Values estimated by a neural network for materials that may not exist (not simulated directly).

We ran ML-r²SCAN+rVV10 on a film of orthorhombic Cs$_{2}$S$_{3}$ (110) on trigonal SrMg$_{2}$Bi$_{2}$ (0001) (remark: this method failed a lab check) and found that its W$_{sep}$ is 0.38 J/m2.